Output of a DFT surrogate for possibly hypothetical materials

compound	method	remark	electron barrier from the first layer into the second [eV]
β-Al0.25In0.25Ga1.5O3/β-Al1.25In0.5Ga0.25O3 heterostructure, (010) orientation, at the in-plane lattice constant of β-Al0.25Ga1.75O3	an ML model of a dielectric-dependent hybrid+SOC	this method failed a lab check	0.39
PbHfO3/NaSbO3 on KSbO3(001)	an ML model of a dielectric-dependent hybrid+SOC	this method failed a lab check	-1.49